Note: every value here is a machine-learned estimate of the named method's result; none was calculated or measured. Some random noise has been added.

For the binding energy (energy released when two neutral defects form a neutral pair) for bulk 2H-MoS2 containing one Li atom in place of a host Mo atom and the Au_Mo substitutional defect as nearest neighbours, the ML-HSE06 value is about 1.05 eV.
The ML-r2SCAN functional places the interfacial work of separation for Cu(111) on MoO2(-101) (tugarinovite structure) with an amount of Al equivalent to 0.27 ML trapped beneath the film (remark: not checked against measurements) at 1.1 J/m2.
If ML-HSE06 is used for a pair of adjacent defects in WSe2 (P63/mmc) comprising the Ag interstitial and the Hf-on-W substitution, the resulting neutral-pair binding energy is about 2.1 eV.
The short answer is that the ML-r2SCAN segregation energy (dopant energy at the best interface site minus that inside the semiconductor) for an interface between BeAu (relaxed from COD 1510595) and Si(111) containing a substitutional As atom (remark: an idealized interface) is about -0.28 eV.
The short answer is that the ML-HSE06 binding energy (neutral pair relative to its separate neutral parts, positive if bound) for a defect pair in ZrO2 (P21/c) with the S_O substitutional defect next to a single Zr interstitial is 0.52 eV.
Modelling the Pd interstitial and an interstitial Au atom on neighbouring sites in germanium with ML-HSE06, one finds that the pair binding energy (energy of the isolated neutral defects minus that of the neutral pair) is about 1.3 eV.
With exchange and correlation described by ML-HSE06, the pair binding energy for Li at a site normally held by W with interstitial Na as its nearest neighbour in WSe2 (P63/mmc) (remark: all defects neutral) is 1.3 eV.
Using ML-HSE06, we find that the interstitial binding energy (relative to the existing neutral cluster and a distant neutral interstitial, positive if bound) for one Mn atom in an interstitial position added to a vacancy whose nearest neighbours include one Sn in silicon is 1.9 eV.
With exchange and correlation described by ML-HSE06, the total complex binding energy (summed formation energies of the neutral constituents minus that of the neutral cluster) for the vacancy-centred S2Bi2V cluster in germanium is 7.6 eV.
The pair binding energy (energy of the isolated neutral defects minus that of the neutral pair) that ML-HSE06 assigns to a defect pair in Si2N2O with a single Al interstitial next to the W_i defect is 2.3 eV.
